Crystal & Functional & VBO (film − the substrate) [eV] \\
\hline
SrHfO$_{3}$(001)/MgCN$_{2}$(11$\bar{2}$0), lattice match 3 & ML-r²SCAN+rVV10 with HSE06 band edges & -0.88 \\
SnS$_{2}$(0001)/BAs(111)A, lattice match 2 & ML-r²SCAN+rVV10 with HSE06 band edges & -1.13 \\